Estimated by a model fitted to DFT

CsPbF₃(110) (Pm-3m) with a CuS(0001) (P6₃/mmc) overlayer by ML-r2SCAN+rVV10 (remark: this method failed a lab check: work of separation) → interface separation energy 0.43 J/m²
Pm-3m PrB6(111) on P-3m1 Sc2C(0001) by ML-r2SCAN+rVV10 → interface separation energy 2.85 J/m²
LiPd(10-11) (P-6m2) with an Ag(100) (Fm-3m) overlayer by ML-r2SCAN+rVV10 → interface separation energy 2.08 J/m²
Pb-terminated tetragonal perovskite-type PbTiO₃(100) covered by La(001) by ML-r2SCAN+rVV10 (remark: this method failed a lab check: a work of adhesion's change between two substrates) → work of interfacial separation per unit area 1.57 J/m²
LiPb(11-20) (R-3m) with an IrO₂(110) (P4₂/mnm) overlayer by ML-r2SCAN+rVV10 → interface separation energy 2.26 J/m²
Ta₅B₆(010) (Cmmm) with a Ni₂Si(100) (Pnma) overlayer by ML-r2SCAN+rVV10 → interface separation energy 5.07 J/m²
Sr₂Nb₂O₇(010) (Cmc2₁) with a Tl₂PtCl₆(110) (Fm-3m) overlayer by ML-r2SCAN+rVV10 → interface separation energy 0.23 J/m²
P4132 Mo3Al2C(100) on I-42d SiO2(001) by ML-r2SCAN+rVV10 (remark: this method failed a lab check: work of separation) → interface separation energy 2.51 J/m²
NaCl(100) (Fm-3m) with a SrHfO₃(001) (Pnma) overlayer by ML-r2SCAN+rVV10 → interface separation energy 0.51 J/m²
Fm-3m Al(110) on P-3m1 SrZn2P2(0001) by ML-r2SCAN+rVV10 (remark: this method failed a lab check: work of separation) → interface separation energy 0.97 J/m²
LaCuOS(001) (P4/nmm) with a Pd₃Te₂(010) (Cmcm) overlayer by ML-r2SCAN+rVV10 (remark: this method failed a lab check: work of separation) → interface separation energy 1.45 J/m²
P-31m PbSb2O6(11-20) on R-3c LaAlO3(10-11) by ML-r2SCAN+rVV10 → interface separation energy 2.05 J/m²